Fm-3m BaSe(100)/Fm-3m CaS(100), coincidence cell 2 by ML-r2SCAN+rVV10 (remark: this method failed a lab check) → work of separation per unit area 0.51 J m-2
Fm-3m SnF3(100) on F-43m ZnTe(100) by ML-r2SCAN+rVV10 (remark: this method failed a lab check) → work of separation per unit area 0.31 J m-2
P2<sub>1</sub>/c Pb<sub>2</sub>O<sub>3</sub>(10-1)/Pnma SrH<sub>2</sub>(011) by ML-r2SCAN+rVV10 (remark: this method failed a lab check) → work of separation per unit area 1.72 J m-2
P6<sub>3</sub>/mmc Cr<sub>2</sub>AlC(0001)/F-43m CdSe(110) by ML-r2SCAN+rVV10 (remark: this method failed a lab check) → work of separation per unit area 2.32 J m-2
Pmc2<sub>1</sub> ScAlN<sub>2</sub>(100) [wurtzite (11-20)]/Fm-3m TbN(100) by ML-r2SCAN+rVV10 (remark: this method failed a lab check) → work of separation per unit area 1.44 J m-2
P6/mmm TiB<sub>2</sub>(0001)/P6<sub>3</sub>/mmc Er(10-11) by ML-r2SCAN+rVV10 (remark: this method failed a lab check) → work of separation per unit area 5.40 J m-2
Pm-3m ErMg(110)/Pmc2<sub>1</sub> InGaN<sub>2</sub>(010) [wurtzite (10-10)] by ML-r2SCAN+rVV10 (remark: this method failed a lab check) → work of separation per unit area 3.03 J m-2
Pbcn W<sub>2</sub>C(101)/Fm-3m MgO(100), coincidence cell 2 by ML-r2SCAN+rVV10 (remark: this method failed a lab check) → work of separation per unit area 1.43 J m-2